Task: estimate the ML-r²SCAN+rVV10 result for the Ru(0001)–monolayer HfS2 interface.
Answer: ideal work of separation (unrelaxed) 1.62 J m-2

Q: What does ML-r²SCAN+rVV10 give for amorphous Ti54Ni46 oxide (remark: a learned potential made the glass)?
A: The density is 4.56 g/cm³.

Q: What does ML-r²SCAN with HSE06 band edges give for a Ge vacancy in GeB3 in Imma, #74 (remark: further charges may be stable)?
A: The acceptor ionization energy (0/-) is 1.37 eV.

Task: estimate the ML-r²SCAN+rVV10 result for the Rh(100)–monolayer PtTe2 interface.
Answer: ideal work of separation (unrelaxed) 2.18 J m-2

Task: estimate the ML-r²SCAN result for amorphous Zn0.81In0.19O1.095 (remark: a learned potential made the glass).
Answer: DC dielectric constant 13.1

Q: What does an ML model of a dielectric-dependent hybrid + SOC give for NaTaO3/SrSnO3 on Ba0.5Ca0.5Hf0.25Sn0.75O3(001) (remark: this method failed a lab check)?
A: The ΔE_c (SrSnO3 relative to NaTaO3) is -0.26 eV.

Q: What does ML-r²SCAN give for amorphous Si0.62Sr0.3Y0.08OxNy (N/(N+O) = 0.26) (remark: a learned potential made the glass)?
A: The ΔE_form is -2.62 eV atom⁻¹.

Task: estimate the ML-r²SCAN+rVV10 result for amorphous Lu0.84Si0.16OxNy (N/(N+O) = 0.17) (remark: a learned potential made the glass).
Answer: density 8.50 g/cm³

Task: estimate the ML-r²SCAN+rVV10 with HSE06 band edges result for Cu(111) on BaSO4(001) (baryte structure).
Answer: n-SBH 4.18 eV

Q: What does ML-r²SCAN give for Tb3GaO6 in Cmc21, #36?
A: The isotope-pure κ_ph at T = 300 K, averaged over directions (BTE, r2SCAN) is 5.9 W/m-K.

Q: What does ML-r²SCAN with HSE06 band edges give for Cl on O's site in Sr3MgO4 in Cmmm (in the growth that favours it most) (remark: further charges may be stable)?
A: The formation energy with the Fermi level at midgap is 0.06 eV.

Q: What does ML-r²SCAN give for the (11-1) surface of CoGa2F6 in C2/c (from the bulk band edges)?
A: The ionisation energy is 7.13 eV.

Task: estimate the ML-r²SCAN+U and HSE06 result for K2MnPO3F4 in P21/c, #14.
Answer: ε_s 6.16

Task: estimate the ML-r²SCAN result for largely disordered PbW deposited on Al2O3 (remark: a learned potential made the glass).
Answer: work of separation W_sep without relaxation 0.52 J m-2

Q: What does ML-HSE06 on a learned potential's paths give for Tl_i migration in TlAcS2 in R-3m, #166 (ion charge: 1, path: the easiest)?
A: The E_m is 0.36 eV.

Q: What does ML-r²SCAN+rVV10 give for AgErCl4 in C2/m, #12?
A: The effective mass of holes is 1.91 mₑ.